Tl2CdNiF6 (No. 98) was studied in ML-r2SCAN+U, where its mn* parallel to the (001) plane equals 0.82 m_e. Within ML-r2SCAN+U, FeNbWO6 (P42nm) is found to have a mn* parallel to the (001) plane of 2.23 m_e. Within ML-DFT-r2SCAN, Cu3Cd(OH)6Cl2 (No. 166) is found to have a mn* parallel to the (001) plane of 14.6 m_e. V2WO8 (No. 164) was studied in ML-DFT-r2SCAN, where its mn* parallel to the (001) plane equals 0.54 m_e. Within ML-DFT-r2SCAN, Zn3Ga2Y12Se24 (No. 119) is found to have a mn* parallel to the (001) plane of 0.39 m_e. Li4ZnN2 (R-3m) was studied in ML-DFT-r2SCAN, where its mn* parallel to the (001) plane equals 0.61 m_e. Within ML-DFT-r2SCAN, Li10Ni4O9 (No. 137) is found to have a mn* parallel to the (001) plane of 2.71 m_e. Within ML-DFT-r2SCAN, Rb2GaF5 (P4/mmm) is found to have a mn* parallel to the (001) plane of 0.62 m_e. Within ML-r2SCAN+rVV10, YInGa2Br6 (R3) is found to have a mn* parallel to the (001) plane of 1.44 m_e. K2TlIn4Br11 (R3) was studied in ML-r2SCAN+rVV10, where its mn* parallel to the (001) plane equals 1.64 m_e. Within ML-r2SCAN+U, MgZn3Cu4Ni4F24 (No. 102) is found to have a mn* parallel to the (001) plane of 10.4 m_e. Within ML-r2SCAN+rVV10, BaMgAsH (P3m1) is found to have a mn* parallel to the (001) plane of 0.40 m_e. Within ML-r2SCAN+rVV10, NaDyS2 (No. 166) is found to have a mn* parallel to the (001) plane of 0.47 m_e. Ra5Bi3F (I4/mcm) was studied in ML-r2SCAN+rVV10, where its mn* parallel to the (001) plane equals 0.175 m_e. W2SeS3 (No. 187) was studied in ML-r2SCAN+rVV10, where its mn* parallel to the (001) plane equals 0.36 m_e. RbIBr4 (I4/mcm) was studied in ML-r2SCAN+rVV10, where its mn* parallel to the (001) plane equals 1.41 m_e. Within ML-r2SCAN+rVV10, Cs3Ni2Br7 (No. 139) is found to have a mn* parallel to the (001) plane of 0.94 m_e. Within ML-r2SCAN+rVV10, KNa2Se3 (No. 166) is found to have a mn* parallel to the (001) plane of 0.75 m_e. Ba3CaPu2O9 (No. 164) was studied in ML-DFT-r2SCAN, where its mn* parallel to the (001) plane equals 23.1 m_e. Within ML-r2SCAN+rVV10, barium bromide fluoride (No. 129) is found to have a mn* parallel to the (001) plane of 0.47 m_e. Within ML-DFT-r2SCAN, TbTa3S6 (P63/mcm) is found to have a mn* parallel to the (001) plane of 0.55 m_e. Within ML-DFT-r2SCAN, Cu2MnHfS4 (No. 121) is found to have a mn* parallel to the (001) plane of 1.19 m_e. Within ML-r2SCAN+rVV10, C3BiH9 (No. 86) is found to have a mn* parallel to the (001) plane of 1.03 m_e. mercury thioindate (No. 82) was studied in ML-DFT-r2SCAN, where its mn* parallel to the (001) plane equals 0.175 m_e.